1. hexagonal GaN(0001)A on top of cubic Ca3BiN(110): ML-r2SCAN+rVV10 with HSE06 band edges valence band offset (GaN relative to Ca3BiN) -2.44 eV
2. tetragonal CuInS2(110) on top of cubic FeS2(100): ML-r2SCAN+rVV10 with HSE06 band edges valence band offset (CuInS2 relative to FeS2) 0.84 eV
3. tetragonal BiOI(001) on top of cubic SrZrO3(100), lattice match 2: ML-r2SCAN+rVV10 with HSE06 band edges valence band offset (BiOI relative to SrZrO3) -0.99 eV
4. rhombohedral RbSmO2(10-11) on top of tetragonal InGaP2(112) [zincblende (110)]: ML-r2SCAN+rVV10 with HSE06 band edges (remark: 4f levels left out) valence band offset (RbSmO2 relative to InGaP2) -1.67 eV
5. rhombohedral ZnPdF6(11-20) on top of chalcopyrite MgGeP2(001): ML-r2SCAN+rVV10 with HSE06 band edges valence band offset (ZnPdF6 relative to MgGeP2) -2.54 eV
6. trigonal SiO2(10-10) on top of cubic SnS(110): ML-r2SCAN+rVV10 with HSE06 band edges valence band offset (SiO2 relative to SnS) -4.38 eV
7. trigonal Te(10-10) on top of cubic CdTe(110): ML-r2SCAN+rVV10 with HSE06 band edges valence band offset (Te relative to CdTe) 0.57 eV
8. c-BN(100) on top of monoclinic InGa3N4(010) [wurtzite (11-20)]: ML-r2SCAN+rVV10 with HSE06 band edges valence band offset (BN relative to InGa3N4) 0.03 eV
9. R-3m RbSmSe2(11-20) on P21 Te2O5(100): ML-r2SCAN+rVV10 with HSE06 band edges (remark: 4f levels left out) valence band offset (RbSmSe2 relative to Te2O5) 2.15 eV
10. cubic CsBr(110) on top of cubic SrF2(111): ML-r2SCAN+rVV10 with HSE06 band edges valence band offset (CsBr relative to SrF2) 3.01 eV
11. monoclinic BaBiO3(001) on top of hexagonal WSe2(0001): ML-r2SCAN+rVV10 with HSE06 band edges valence band offset (BaBiO3 relative to WSe2) 0.78 eV
12. P4/nmm LaOBr(001) on I-42d AgAlSe2(101): ML-r2SCAN+rVV10 with HSE06 band edges valence band offset (LaOBr relative to AgAlSe2) -1.78 eV
13. zircon-type HfSiO4(100) on top of cubic MgS(100): ML-r2SCAN+rVV10 with HSE06 band edges valence band offset (HfSiO4 relative to MgS) -2.97 eV
14. perovskite LaRhO3(001) on top of cubic CdS(110): ML-r2SCAN+rVV10 with HSE06 band edges valence band offset (LaRhO3 relative to CdS) 0.64 eV
15. monoclinic PrCuS2(001) on top of rhombohedral BiFeO3(11-20), lattice match 2: ML-r2SCAN+rVV10 with HSE06 band edges (remark: 4f levels left out) valence band offset (PrCuS2 relative to BiFeO3) 1.79 eV
16. cubic RuS2(100) on top of monoclinic BiVO4(11-1): ML-r2SCAN+rVV10 with HSE06 band edges valence band offset (RuS2 relative to BiVO4) 0.78 eV
17. orthorhombic CaCl2(010) on top of rhombohedral CuRhO2(01-12): ML-r2SCAN+rVV10 with HSE06 band edges valence band offset (CaCl2 relative to CuRhO2) -2.07 eV
18. post-perovskite CaPtO3(001) on top of cubic LaP(100): ML-r2SCAN+rVV10 with HSE06 band edges valence band offset (CaPtO3 relative to LaP) -1.61 eV
19. columbite MgNb2O6(100) on top of tetragonal GeO2(101): ML-r2SCAN+rVV10 with HSE06 band edges valence band offset (MgNb2O6 relative to GeO2) 1.01 eV
20. Pmc21 ScAlN2(110) [wurtzite (10-10)] on P63/mmc MoSe2(0001): ML-r2SCAN+rVV10 with HSE06 band edges valence band offset (ScAlN2 relative to MoSe2) -0.02 eV
21. Fm-3m SrF2(111) on Cmc21 Cs2Se3(010): ML-r2SCAN+rVV10 with HSE06 band edges valence band offset (SrF2 relative to Cs2Se3) -5.02 eV
22. F-43m ScNiSb(110) on Pna21 MgSiN2(010): ML-r2SCAN+rVV10 with HSE06 band edges valence band offset (ScNiSb relative to MgSiN2) 2.82 eV
23. orthorhombic CsS(010) on top of trigonal CaMg2N2(0001): ML-r2SCAN+rVV10 with HSE06 band edges valence band offset (CsS relative to CaMg2N2) -0.89 eV
24. hexagonal WSe2(0001) on top of cubic SrO(100): ML-r2SCAN+rVV10 with HSE06 band edges valence band offset (WSe2 relative to SrO) 0.13 eV
25. rhombohedral Al2O3(01-12) on top of wurtzite-derived Zn2PN3(100): ML-r2SCAN+rVV10 with HSE06 band edges valence band offset (Al2O3 relative to Zn2PN3) -1.53 eV
26. orthorhombic La3TaO7(110) on top of orthorhombic antiperovskite Ba3GeO(010): ML-r2SCAN+rVV10 with HSE06 band edges valence band offset (La3TaO7 relative to Ba3GeO) -3.71 eV
27. orthorhombic Sb2Se3(100) on top of cubic Mg2Sn(110), lattice match 2: ML-r2SCAN+rVV10 with HSE06 band edges valence band offset (Sb2Se3 relative to Mg2Sn) -1.29 eV
28. zinc-blende AlSb(100) on top of orthorhombic SrCaGe(100): ML-r2SCAN+rVV10 with HSE06 band edges valence band offset (AlSb relative to SrCaGe) -0.13 eV
29. antifluorite Na2O(111) on top of orthorhombic MgB7(011): ML-r2SCAN+rVV10 with HSE06 band edges valence band offset (Na2O relative to MgB7) -0.93 eV
30. tetragonal LaCuOS(001) on top of monoclinic As2Se3(010): ML-r2SCAN+rVV10 with HSE06 band edges valence band offset (LaCuOS relative to As2Se3) 0.84 eV
31. orthorhombic Ag3PS4(100) on top of tetragonal BaS3(001): ML-r2SCAN+rVV10 with HSE06 band edges valence band offset (Ag3PS4 relative to BaS3) 0.52 eV
32. cubic TlBr(110) on top of trigonal SnSe2(0001): ML-r2SCAN+rVV10 with HSE06 band edges valence band offset (TlBr relative to SnSe2) 0.57 eV